These calculated values have been blurred a little, so none is exact

Calculations on lanthanum substituting for hafnium neighboring tungsten substituting for hafnium in monoclinic hafnium oxide (space group P2_1/c) with approximate HSE06 hybrid DFT yield an association energy (isolated defects minus complex) for (La_Hf–W_Hf)^{••} formed from La_Hf^{×} + W_Hf^{••} of -0.05 eV.